Rough figures, taken from calculations and perturbed at random

crystal  space group  case  functional  remark  result
hexagonal La2O3  P-3m1  N on O's site next to a vacancy of O  approximate HSE06 hybrid DFT  a level of N_O–v_O may be missing  Ec − ε(-/0) 0.5 eV
α-alumina  R3̄c, No. 167  N_O–N_O center  approximate HSE06 hybrid DFT  -  Ec − ε(0/+) 5.91 eV
m-hafnium oxide  -  La_Hf–Mg_Hf center  approximate HSE06 hybrid DFT  the host may rearrange around La_Hf–Mg_Hf(+2); the host may rearrange around La_Hf–Mg_Hf(0)  Ec − ε(0/2+) 5.98 eV
wurtzite gallium nitride  -  Sn_Ga–V_Ga center  approximate HSE06 hybrid DFT  -  Ec − ε(-/0) 1.99 eV
beta-gallium oxide  C2/m, No. 12  N_O–V_Ga center  approximate HSE06 hybrid DFT  N_O–v_Ga(-4) may not be converged; N_O–v_Ga can rearrange into a lower defect  Ec − ε(4-/3-) 0.68 eV
hexagonal boron nitride  -  C_B  approximate HSE06 hybrid DFT  -  Ec − ε(-/0) -0.06 eV
β-silicon nitride  -  Si_N–V_N center  approximate HSE06 hybrid DFT  -  Ec − ε(3-/2-) 0.23 eV